Approximate values from a learned model for possibly hypothetical materials (not simulated directly).

Within ML-DFT-r2SCAN, a neutral vacant oxygen site in MgCu₅Mn₂O₁₂ (Pn3̄) (O-rich) is found to have an E_f of 1.08 eV. Within ML-DFT-r2SCAN, scheelite-type RbOsO₄ is found to have a hole effective mass m_h* of 26.7 m_e. Cs2MgTe2 (Ibam) (at 300 K) was studied in ML-r2SCAN+rVV10, where its isotopically pure lattice thermal conductivity equals 0.71 W/m·K. Within ML-DFT-r2SCAN, a neutral vacant copper site in IrPt₁₁Cu₈ (R3m) (Cu-rich) is found to have an E_f of 1.00 eV. Within ML-r2SCAN+rVV10 with HSE06 band edges, monolayer SnSe on IrO2(110) (remark: this method failed a lab check) is found to have a φ_Bn of 0.90 eV. Within ML-r2SCAN+rVV10 with HSE06 band edges, cubic CoSi(100)/orthorhombic AlGaN₂(010) [wurtzite (10-10)] (remark: this method failed a lab check) is found to have a φ_Bn of 1.98 eV. Within ML-r2SCAN+rVV10 with HSE06 band edges, P-3m1 SnS2(0001) on I-42m Cu2HgSiTe4(001) is found to have a valence band lineup (SnS₂ measured from Cu₂HgSiTe₄) of -1.89 eV. Within ML-DFT-r2SCAN, Ca₁₅Zn₂Si₂Sn₄N (Pm) is found to have a Drude plasma energy ħΩ_p of 1.28 eV. Within ML-r2SCAN+U+rVV10, TlInBr₃Cl₃ (P3̄1c) is found to have a formation energy of -0.94 eV/atom. Ba2SnO4 (Cmce) was studied in ML-DFT-r2SCAN, where its ε_∞ (r2SCAN) equals 3.93. Within an ML model of a dielectric-dependent hybrid + SOC, the Ba₀.₅Ca₀.₅TiO₃/YScO₃ heterojunction, strained to Na₀.₅Ag₀.₅NbO₃ (001) (remark: this method failed a lab check) is found to have a valence band lineup (Ba₀.₅Ca₀.₅TiO₃ measured from YScO₃) of 0.17 eV. Within ML-DFT-r2SCAN, the ZrO₂–Sr₃Ba interface (remark: a learned potential made the glass; this method failed a lab check) is found to have an effective work function (EWF) of 3.54 eV. the LaAl₀.₂₅Ga₀.₇₅O₃/BiAlO₃ heterojunction, strained to SrTiO₃ (001) was studied in an ML model of a dielectric-dependent hybrid + SOC (remark: this method failed a lab check), where its conduction band lineup (BiAlO₃ measured from LaAl₀.₂₅Ga₀.₇₅O₃) equals -2.22 eV. the LaGe/Ge(111) interface was studied in ML-r2SCAN with HSE06 band edges (remark: this method failed a lab check), where its φ_Bn equals 0.50 eV. tetragonal Sn(110) grown on W(100) [Im3̄m] was studied in ML-r2SCAN+rVV10 (remark: this method failed a lab check), where its work of separation W_sep equals 3.56 J m⁻². Within ML-r2SCAN+U, MgMnWO₆ (P4₂nm) is found to have a bulk modulus K of 207 GPa. amorphous Si37Ta35La28 oxynitride with 40% N was studied in ML-DFT-r2SCAN (remark: a learned potential made the glass), where its energy of formation equals -2.37 eV/atom. Within ML-DFT-r2SCAN, Li₂Cu₂O₃ (P3̄) is found to have a mean κ_lat at 300 K with no phonon–isotope scattering (r2SCAN phonon BTE) of 6.9 W/m·K. the V₃Sb/AlSb(110) interface was studied in ML-DFT-r2SCAN, where its interfacial energy σ equals 1.19 J m⁻². Within ML-DFT-r2SCAN, the IrSn₂/AlGaN₂(0001̄) interface is found to have an interfacial energy σ of 2.19 J m⁻². the ZrO₂–crystalline MoZr interface was studied in ML-DFT-r2SCAN (remark: a learned potential made the glass), where its work per unit area to separate the interface without relaxation equals 3.94 J m⁻². amorphous Y87La13 oxide was studied in ML-DFT-r2SCAN (remark: a learned potential made the glass), where its zero-frequency dielectric constant equals 19.1. Within ML-DFT-HSE06, a nitrogen substitutional on arsenic in As₂Se₃ (P2₁/c) (remark: further charges may be stable) is found to have a (0/-1) level relative to the valence band maximum of 1.49 eV. Within ML-r2SCAN, from the Fermi surface, SbPt₅Se₃ (I4/mcm) is found to have an average plasma frequency ω_p of 2.94 eV.